formula  functional  W_ad (unrelaxed) [J m⁻²]
monolayer ZrNCl on VSe2  ML-r2SCAN+rVV10  0.24
1L WSi2N4 supported on Mo(100)  ML-r2SCAN+rVV10  1.01
1L ZrSe2 supported on CuZn(110)  ML-r2SCAN+rVV10  0.69
1L ZrSe3 supported on Ir(100)  ML-r2SCAN+rVV10  2.51
1L GeSe supported on Nb(100)  ML-r2SCAN+rVV10  5.26
monolayer PtS2 on Ru(11-20)  ML-r2SCAN+rVV10  4.72
monolayer SnSe2 on W(100)  ML-r2SCAN+rVV10  6.56
1L PtTe2 supported on TiS2  ML-r2SCAN+rVV10  0.31